Surrogate-model predictions

Task: estimate the surrogate r2SCAN+rVV10 result for P2_1/m Pt6Si5 (001) with a Fm-3m Pd (111) overlayer.
Answer: separation work 4.3 J/m^2

Q: What does surrogate r2SCAN+rVV10 give for Fm-3m Pt(100) on Pna21 ZnSiN2(100) (remark: this method failed a lab check: work of separation)?
A: The separation work is 2.6 J/m^2.

Task: estimate the surrogate r2SCAN+rVV10 result for Pnma Sn2S3 (001) with a P4/mmm PdHg (110) overlayer (remark: this method failed a lab check: work of separation).
Answer: separation work 0.8 J/m^2

Task: estimate the surrogate r2SCAN+rVV10 result for Pm-3m ZrIr3(111) on Pm-3m NdCd(111).
Answer: separation work 3.7 J/m^2